Formula & Symmetry & Case & Theory & Result \\
\hline
Ir3In & Pm-3m & Ir and In on each other's sites, charge: 0 & ML-r²SCAN & antisite pair formation energy (nearby sites) 0.80 eV \\
(100)-oriented Be$_{2}$NiGa$_{2}$GeSe$_{8}$ surface & No. 26 & - & ML-r2SCAN+U & surface energy σ 0.43 J m-2 \\